# Estimates from a network trained on simulations for materials that may not exist

Formula	Symmetry	Case	Theory	Remark	(+/0) level relative to the valence band maximum [eV]
CdGaON	Pca21	Si on Ga's site	ML-r²SCAN with HSE06 band edges	further charges may be stable	1.6